Estimated by a model fitted to DFT

At the surrogate r²SCAN+rVV10 level, tetragonal Y<sub>2</sub>BiO<sub>2</sub>(001) deposited on tetragonal Sn(101) shows a work of interfacial separation of 2.1 J/m^2.

At the surrogate r²SCAN+rVV10 level, cubic ScPt<sub>3</sub>(100) deposited on cubic LaPt<sub>2</sub>(111) shows a work of interfacial separation of 3.8 J/m^2.

According to surrogate r²SCAN+rVV10, cubic Rh<sub>2</sub>P(111) deposited on orthorhombic Rb<sub>2</sub>Se<sub>3</sub>(110) (remark: this method failed a lab check: work of separation) has a work of interfacial separation of 0.8 J/m^2.

According to surrogate r²SCAN+rVV10, Fd-3m LuIr2(100) on Fd-3m LaNi2(100) has a work of interfacial separation of 4.5 J/m^2.

At the surrogate r²SCAN+rVV10 level, tetragonal Mo<sub>2</sub>N(100) deposited on hexagonal V<sub>2</sub>AlC(0001) shows a work of interfacial separation of 5 J/m^2.

According to surrogate r²SCAN+rVV10, Na(110) on Bi2O3(−101) (bismite structure) (remark: this method failed a lab check: a work of adhesion's change between two substrates) has a work of separation (WoS) of 0.8 J/m^2.

At the surrogate r²SCAN+rVV10 level, tetragonal Ti<sub>2</sub>N(210) deposited on cubic TbMg(100) shows a work of interfacial separation of 2.8 J/m^2.

At the surrogate r²SCAN+rVV10 level, cubic RuAl(110) deposited on tetragonal Nb<sub>21</sub>S<sub>8</sub>(110) shows a work of interfacial separation of 4.1 J/m^2.

According to surrogate r²SCAN+rVV10, I4/mmm OsAl2(001) on P-3m1 PtS2(0001) has a work of interfacial separation of 1.6 J/m^2.

At the surrogate r²SCAN+rVV10 level, Im-3m Ta(110) on R3m CsGeI3(11-20) (remark: this method failed a lab check: work of separation) shows a work of interfacial separation of 1.7 J/m^2.

According to surrogate r²SCAN+rVV10, Ir(111) on SrMoO3(110) (cubic perovskite structure) (remark: this method has passed no lab check, and failed one on pairs that react) has a work of separation (WoS) of 2.3 J/m^2.